Estimates for ideal, clean interfaces

CsCl-type PrHg(110) on top of hexagonal TaSi2(10-10) / surrogate r²SCAN+rVV10 / W_sep: 2.54 J/m^2
Fe(110) on LiAlO2(100) (γ-LiAlO2 structure) / surrogate r²SCAN+rVV10 (remark: this method failed a lab check: a work of adhesion's change between two substrates) / W_sep: 0.94 J/m^2
fcc Cu(111) on top of cubic V3Ge(110) / surrogate r²SCAN+rVV10 / W_sep: 3.97 J/m^2
cubic Ir(111) on top of cubic PtSn2(110) / surrogate r²SCAN+rVV10 / W_sep: 2.91 J/m^2